Within ML-PBEsol, the (10-17) surface of LaYSbAs [R3m] is found to have a work function Φ of 3.9 eV.